These calculated values have been blurred a little, so none is exact.

The predicted metastable acceptor level (0/-1) above Ev for Mg on B's site next to Mg on B's site in h-BN (P63/mmc) (remark: Mg_B–Mg_B can rearrange into a lower defect), using approximate DFT-r2SCAN, is 2.0 eV.
The approximate DFT-HSE06 functional places the metastable transition level (+4/+3) above Ev for the vacancy–N complex (V_O–N_O) in cubic yttrium sesquioxide (Ia-3) at about 2.11 eV.
Within the approximate DFT-HSE06 approximation, the metastable acceptor level (0/-1) above Ev for the Ge–Ge complex (Ge_Y–Ge_Y) in bixbyite yttrium sesquioxide takes the value 4.3 eV.
The approximate DFT-r2SCAN number for the metastable acceptor level (0/-1) above Ev of the H–Ga complex (H_i–Ga_Hf) in ordered Hf0.5Zr0.5O2 (Pc, chemically ordered alloy) is about 4.48 eV.
In the approximate DFT-HSE06 description of the Ga–Ga complex (Ga_Mg–Ga_Mg) in magnesium monoxide (Fm-3m), the metastable donor level (+1/0) above Ev is about 4.65 eV.
According to approximate DFT-r2SCAN, the metastable double acceptor level (-1/-2) above Ev for the Sc–La complex (Sc_Hf–La_Hf) in ordered Hf0.5Zr0.5O2 (Pc, chemically ordered alloy) equals about 0.83 eV.
We consider the vacancy–O complex (V_C–O_C) in 4H-carborundum, for which the approximate DFT-r2SCAN metastable triple donor level (+3/+2) above Ev is about 0.4 eV.
